The following values are all machine-learning estimates of the named functional's results, rather than calculations or measurements. Some random noise has been added.

For reference, the ML-HSE06 association energy (neutral defects, energy cost of separating the pair) for a nearest-neighbor La(Zn)–Br(Se) pair in cubic ZnSe is about 0.63 eV.
The ML-HSE06 result for the binding energy (positive if they attract) (between neutral defects) of the antimony–zinc complex (SbO–ZnN) in sinoite (Si2N2O) is about 1.7 eV.
Going by ML-HSE06, the pair binding energy (neutral pair from neutral constituents, positive if bound) for Hf on Zr's site next to interstitial vanadium in ZrSiO4 (I41/amd) should be about 1.0 eV.
Estimated pair binding energy for neutral pair from neutral constituents (positive if bound) for the Pt–Fe complex (PtIn–FeIn) in CuAu-type In₀.₅Ga₀.₅As (chemically ordered alloy) (ML-HSE06): about 0.2 eV.
Turning to the vacancy–P complex (V_Ga–P_Ga) in GaSb (gallium antimonide), the ML-HSE06 pairing energy for neutral defects (energy released on pairing) amounts to about 1.1 eV.
For a complex of B replacing Ce and H replacing O in ceria (CeO2), the ML-HSE06 E_bind for neutral defects (energy cost of separating the pair) is about 0.1 eV.
ML-HSE06 | the lithium interstitial next to an aluminum vacancy defect in zinc-blende AlAs (F-43m) | binding energy for neutral pair from neutral constituents (> 0 is attractive) | 3.0 eV
Using ML-HSE06, we find that the binding energy (positive if they attract) (between neutral defects) for interstitial Cl next to interstitial Cu in zinc-blende ZnSe (F-43m) is about 2.0 eV.
We report the ML-HSE06 E_b for neutral pair from neutral constituents (isolated defects minus complex) for the vanadium interstitial next to the nitrogen interstitial in monoclinic zirconia as 5.0 eV.
